Predictions of a model fitted to DFT for materials that may not exist.

ML-DFT (r2SCAN) gives Ba7SrMg16As16 (I4/mcm) a highest phonon frequency of 345 cm-1.